These calculated values have been blurred a little, so none is exact

| formula | space group | case | method | remark | result |
|---|---|---|---|---|---|
| rutile TiO2 | P4_2/mnm | interstitial Al (Al_i) diffusion, triply positive | approximate r2SCAN | - | migration barrier (along [0 0 1]) 0.25 eV |
| diamond-cubic Ge | Fd-3m | vacancy-assisted diffusion of substitutional P on Ge sites, singly negative | approximate r2SCAN | At the lowest form or the saddle a carrier is only weakly bound, and spreads over much of the supercell | migration barrier (in all three dimensions) 1 eV |